Q: What does ML-HSE06+SOC give for Ga0.375In0.625P/In0.125Al0.875As0.9375Sb0.0625, pseudomorphic on GaAs(110) (remark: this method failed a lab check)?
A: The conduction band offset ΔE_c (positive if lower in In0.625Ga0.375P) is 0.00 eV.

Q: What does ML-HSE06+SOC give for MgSe0.0625S0.9375/GaSb0.4375As0.5625, pseudomorphic on AlAs0.25Sb0.75(110) (remark: this method failed a lab check)?
A: The conduction band offset ΔE_c (positive if lower in MgS0.9375Se0.0625) is -0.67 eV.

Q: What does ML-HSE06+SOC give for Cd0.8125Mg0.1875S0.75Se0.25/In0.0625Al0.3125Ga0.625P, pseudomorphic on InP(001) (remark: this method failed a lab check)?
A: The conduction band offset ΔE_c (positive if lower in Cd0.8125Mg0.1875S0.75Se0.25) is 0.30 eV.

Q: What does ML-HSE06+SOC give for AlSb0.375P0.625/Ga0.75In0.25P, pseudomorphic on Al0.3125Ga0.6875P(001) (remark: this method failed a lab check)?
A: The conduction band offset ΔE_c (positive if lower in AlP0.625Sb0.375) is 0.62 eV.

Q: What does ML-HSE06+SOC give for Si0.3125Ge0.6875/Si0.59375Ge0.40625 on Si0.03Ge0.97(001) (remark: this method failed a lab check)?
A: The conduction band offset ΔE_c (positive if lower in Si0.3125Ge0.6875) is -0.29 eV.

Q: What does ML-HSE06+SOC give for In0.8125Al0.1875As0.0625P0.9375/InP, pseudomorphic on In0.125Al0.875As(001) (remark: this method failed a lab check)?
A: The conduction band offset ΔE_c (positive if lower in In0.8125Al0.1875As0.0625P0.9375) is -0.24 eV.

Q: What does ML-HSE06+SOC give for Ga0.875In0.125N/ZnO, pseudomorphic on Al0.8125Ga0.1875N(0001) (remark: this method failed a lab check)?
A: The conduction band offset ΔE_c (positive if lower in In0.125Ga0.875N) is -0.02 eV.

Task: estimate the ML-HSE06+SOC result for Al0.5Ga0.5Sb/In0.4375Al0.3125Ga0.25P0.875Sb0.125 on GaSb(001) (remark: this method failed a lab check).
Answer: conduction band offset ΔE_c (positive if lower in Al0.5Ga0.5Sb) -0.59 eV

Task: estimate the ML-HSE06+SOC result for Ge/In0.125Al0.875P on GaP(001) (remark: this method failed a lab check).
Answer: conduction band offset ΔE_c (positive if lower in Ge) -0.34 eV

Task: estimate the ML-HSE06+SOC result for GaAs0.125Sb0.875/In0.25Al0.5625Ga0.1875As0.4375Sb0.5625 on GaSb(110) (remark: this method failed a lab check).
Answer: conduction band offset ΔE_c (positive if lower in GaAs0.125Sb0.875) 0.20 eV

Task: estimate the ML-HSE06+SOC result for InAs/InSb, pseudomorphic on AlAs0.25Sb0.75(001) (remark: this method failed a lab check).
Answer: conduction band offset ΔE_c (positive if lower in InAs) 0.74 eV

Task: estimate the ML-HSE06+SOC result for Mg0.375Cd0.125Zn0.5O/GaSb on ZnO(10−10) (remark: this method failed a lab check).
Answer: conduction band offset ΔE_c (positive if lower in Mg0.375Cd0.125Zn0.5O) 0.09 eV

Q: What does ML-HSE06+SOC give for AlAs0.5625Sb0.4375/Al0.25Ga0.75As0.625P0.375 on GaAs(001) (remark: this method failed a lab check)?
A: The conduction band offset ΔE_c (positive if lower in AlAs0.5625Sb0.4375) is 0.27 eV.

Task: estimate the ML-HSE06+SOC result for AlP/GaP0.3125As0.6875, pseudomorphic on GaAs(001) (remark: this method failed a lab check).
Answer: conduction band offset ΔE_c (positive if lower in AlP) 0.50 eV

Q: What does ML-HSE06+SOC give for CdS/AlP on Al0.5In0.5Sb(110) (remark: this method failed a lab check)?
A: The conduction band offset ΔE_c (positive if lower in CdS) is 0.20 eV.

Q: What does ML-HSE06+SOC give for In0.8125Ga0.1875As/Al0.125Ga0.875As on InP(001) (remark: this method failed a lab check)?
A: The conduction band offset ΔE_c (positive if lower in In0.8125Ga0.1875As) is 0.44 eV.

Task: estimate the ML-HSE06+SOC result for In0.4375Al0.5625P0.1875Sb0.8125/AlSb, pseudomorphic on GaSb(001) (remark: this method failed a lab check).
Answer: conduction band offset ΔE_c (positive if lower in In0.4375Al0.5625P0.1875Sb0.8125) 0.12 eV

Task: estimate the ML-HSE06+SOC result for Al0.25In0.75As/Ga0.6875In0.3125Sb, pseudomorphic on InP(001) (remark: this method failed a lab check).
Answer: conduction band offset ΔE_c (positive if lower in In0.75Al0.25As) 0.50 eV

Q: What does ML-HSE06+SOC give for In0.3125Al0.0625Ga0.625As0.6875Sb0.3125/AlSb on Zn0.5625Mg0.4375Te(110) (remark: this method failed a lab check)?
A: The conduction band offset ΔE_c (positive if lower in In0.3125Al0.0625Ga0.625As0.6875Sb0.3125) is 1.38 eV.

Task: estimate the ML-HSE06+SOC result for In0.25Ga0.75P/GaAs0.5P0.5 on ZnSe(001) (remark: this method failed a lab check).
Answer: conduction band offset ΔE_c (positive if lower in In0.25Ga0.75P) 0.03 eV

Q: What does ML-HSE06+SOC give for In0.0625Al0.125Ga0.8125As0.75P0.25/GaAs, pseudomorphic on GaAs(001) (remark: this method failed a lab check)?
A: The conduction band offset ΔE_c (positive if lower in In0.0625Al0.125Ga0.8125As0.75P0.25) is -0.15 eV.

Task: estimate the ML-HSE06+SOC result for In0.375Al0.5Ga0.125P/Ga0.125In0.875P, pseudomorphic on GaAs(110) (remark: this method failed a lab check).
Answer: conduction band offset ΔE_c (positive if lower in In0.375Al0.5Ga0.125P) -0.24 eV

Task: estimate the ML-HSE06+SOC result for AlAs/GaAs0.3125P0.6875 on Ge(110) (remark: this method failed a lab check).
Answer: conduction band offset ΔE_c (positive if lower in AlAs) 0.10 eV

Q: What does ML-HSE06+SOC give for In0.1875Al0.0625Ga0.75As/Hg0.25Zn0.1875Mg0.5625Se, pseudomorphic on InP(001) (remark: this method failed a lab check)?
A: The conduction band offset ΔE_c (positive if lower in In0.1875Al0.0625Ga0.75As) is 0.15 eV.